# ML-estimated melting point of FeHgNa: 842 kelvins
# ML-estimated melting point of BaNi2S3: 1421 kelvins